Estimated by a model fitted to DFT

| Crystal | Functional | Remark | Result |
|---|---|---|---|
| zinc(0001) deposited on tungsten trioxide (001) | ML-estimated r2SCAN+rVV10 | this method failed a lab check: a work of adhesion's change between two substrates | reversible work per unit area to separate the interface into two free surfaces 0.6 J m-2 |
| Fm3̄m lead(100)/I4mm BST50(110) [perovskite (100)] junction | ML-estimated r2SCAN+rVV10 | this method failed a lab check: work of separation | work per unit area to separate the interface into two free surfaces 0.6 J m-2 |
| P4/mmm TaRu(110)/I4₁/amd hafnium silicate (101) junction | ML-estimated r2SCAN+rVV10 | this method failed a lab check: work of separation | work per unit area to separate the interface into two free surfaces 2.2 J m-2 |
| Pd(111) on VSi2(11−21) (C40 structure) | ML-estimated r2SCAN+rVV10 | this method has passed no lab check, and failed one on pairs that react | reversible work per unit area to separate the interface into two free surfaces 4.4 J m-2 |
| Fm-3m YB12(100) on I4/mmm NbGa3(112) | ML-estimated r2SCAN+rVV10 | - | work per unit area to separate the interface into two free surfaces 3.5 J m-2 |
| Fm3̄m vanadium nitride (100)/P4̄m2 CdZnTe₂(100) [zincblende (110)] junction | ML-estimated r2SCAN+rVV10 | this method failed a lab check: work of separation | work per unit area to separate the interface into two free surfaces 0.5 J m-2 |
| P6/mmm scandium diboride (112̄0)/Pm3̄m SmRh(110) junction | ML-estimated r2SCAN+rVV10 | - | work per unit area to separate the interface into two free surfaces 3.1 J m-2 |
| Pm-3m RuAl(100) on Pm-3n Nb3Te(110) | ML-estimated r2SCAN+rVV10 | - | work per unit area to separate the interface into two free surfaces 6.3 J m-2 |
| Pnma IrGe(001)/P2₁ HZO(001) [ferroelectric hafnia (100)] junction | ML-estimated r2SCAN+rVV10 | this method failed a lab check: work of separation | work per unit area to separate the interface into two free surfaces 1 J m-2 |
| Fm-3m YN(100) on Fm-3m SnTe(100) | ML-estimated r2SCAN+rVV10 | - | work per unit area to separate the interface into two free surfaces 0.7 J m-2 |
| P3̄m1 zirconium ditelluride (0001)/Fm3̄m platinum(110) junction | ML-estimated r2SCAN+rVV10 | - | work per unit area to separate the interface into two free surfaces 1.6 J m-2 |
| Pca2₁ PtGeSe(010)/I4/mmm Ba₃In₂O₆(001) junction | ML-estimated r2SCAN+rVV10 | - | work per unit area to separate the interface into two free surfaces 0.4 J m-2 |